Within ML-r2SCAN+rVV10 with HSE06 band edges, Li3N (10-10) contacted by TaSi2 (10-10) (remark: this method failed a lab check) is found to have a Schottky barrier to the conduction band of 0.04 eV.
Within ML-r2SCAN+U, monoclinic SrBa3O4 (space group Cm) is found to have a heat of formation of -2.78 eV/atom.
Within ML-r2SCAN+rVV10 with HSE06 band edges, a vacancy on the selenium sublattice in orthorhombic Ag2SnSe2O (space group Cmc21) (in the growth environment that most promotes this defect) (remark: further charges may be stable) is found to have a formation energy for EF in the middle of the band gap of 0.83 eV.
Within ML-r2SCAN+rVV10, Sr and Zn on each other's sites in SrZnS2 (space group P4/nmm) (charge: 0) is found to have a formation energy of a close antisite pair of 2.82 eV.
Within ML-r2SCAN+rVV10, monoclinic CsIn3S5 (space group C2/m) is found to have a shear modulus G of 17.4 GPa.
monoclinic Sr6Hf3O10(O2)2 (space group C2/c) was studied in ML-r2SCAN+rVV10, where its heat of formation equals -3.16 eV/atom.
Within ML-DFT (r2SCAN), monoclinic Sr2SmNb4GaO15 (space group C2/m) is found to have a static dielectric constant ε0 of 58.9.
tetragonal LaMn2GeSi (space group I4mm) was studied in ML-DFT (r2SCAN), where its heat of formation equals -0.62 eV/atom.
A neutral Co vacancy in LaCo5P2 (space group Immm) (Co-rich) was studied in ML-DFT (r2SCAN), where its formation enthalpy equals 0.49 eV.
The (210) surface of Nb2P (space group Pnma) was studied in ML-DFT (r2SCAN), where its ΔE_O* (r2SCAN) equals -2.34 eV.
Within ML-r2SCAN+rVV10 with HSE06 band edges, an yttrium-on-lead antisite in orthorhombic PbYAgSe3 (space group Cmcm) (in the growth environment that most promotes this defect) (remark: further charges may be stable) is found to have a formation energy for EF in the middle of the band gap of 0.92 eV.
the GaSb–a-Si0.6Zr0.4O1.71N0.19 interface was studied in ML-r2SCAN with hybrid band edges (remark: a learned potential made the glass; this method failed a lab check), where its conduction-band offset ΔEc (Si0.6Zr0.4O1.71N0.19 minus GaSb) equals 2.60 eV.
Within an ML model of a dielectric-dependent hybrid+SOC, K0.5Na0.5NbO3/PbHf0.25Ti0.75O3 on BaSnO3(001) (remark: this method failed a lab check) is found to have a conduction-band edge of PbHf0.25Ti0.75O3 above that of K0.5Na0.5NbO3 of 0.36 eV.
Nd2Se5 (space group Cmcm) was studied in ML-r2SCAN+D4, where its B0 equals 62 GPa.
orthorhombic SrCdCoF7 (space group Pnma) (300 K) was studied in ML-r2SCAN+U, where its lattice thermal conductivity κl in the absence of isotopic disorder equals 1.06 W/m-K.
a film of Al3Sc (111) on Sc2Si2O7 (111) was studied in ML-r2SCAN+rVV10 with HSE06 band edges, where its Schottky barrier to the conduction band equals 1.71 eV.